# Estimates from a network trained on simulations for materials that may not exist

[ML-DFT (r2SCAN)] HfO₂ with a Re₃Rh metal gate (remark: a learned potential made the glass; this method failed a lab check): effective work function = 4.25 eV
[ML-r²SCAN with HSE06's shift] amorphous Sc52Ni48 oxide (remark: a learned potential made the glass; this method failed a lab check): predicted Tauc gap = 4.52 eV
[ML-DFT (r2SCAN)] Sc₂Ge₂O₇ (P2₁/c): electronic permittivity = 3.61
[ML-DFT (r2SCAN)] BaRhGe3 (I4mm): bulk modulus = 83 GPa